Approximate values from a learned model (not calculations):

- P₂FeU₂(C₂O₄)₆·4H₂O (P1̄): ML-HSE06 estimated VBM–CBM gap 2.21 eV
- K₂Sc(NO₃)₅·4H₂O (Cc): ML-HSE06 estimated VBM–CBM gap 5.45 eV
- Dy9S8F11 (C2/m): ML-HSE06 (remark: 4f levels left out) estimated VBM–CBM gap 2.35 eV
- Cs₄Cd₅PdS₈ (C2): ML-G0W0 with spin-orbit coupling estimated VBM–CBM gap 2.79 eV
- MgB12C2 (C2/c): ML-GW (G₀W₀@r2SCAN) estimated VBM–CBM gap 3.27 eV
- Nd₂AlP (Cmcm): ML-HSE06 (remark: 4f levels left out) estimated VBM–CBM gap 0.00 eV
- Cs₂InNTe (Pmna): ML-HSE06 estimated VBM–CBM gap 2.22 eV
- Cr3Ni5Sb3O19 (P42nm): ML-HSE06 estimated VBM–CBM gap 0.48 eV
- Cr₆In₅Ga₃MoO₂₄ (P1): ML-HSE06 estimated VBM–CBM gap 2.39 eV
- MgZn₈P₆ (P2₁/m): ML-HSE06 estimated VBM–CBM gap 1.18 eV
- LiZn₂InS₄ (I4̄2m): ML-G0W0 with spin-orbit coupling estimated VBM–CBM gap 3.62 eV
- Na₂Mg(TeO₄)₂·2H₂O (P1̄): ML-HSE06 estimated VBM–CBM gap 4.51 eV
- BaCuSi2As3 (Pnma): ML-GW (G₀W₀@r2SCAN) estimated VBM–CBM gap 1.17 eV
- Sr₇SiN₆ (Pbcn): ML-HSE06 estimated VBM–CBM gap 2.13 eV
- ZrTi₂O₅ (Cmc2₁): ML-HSE06 estimated VBM–CBM gap 2.10 eV
- Na₂Sn(SH)₆ (P1̄): ML-HSE06 estimated VBM–CBM gap 3.44 eV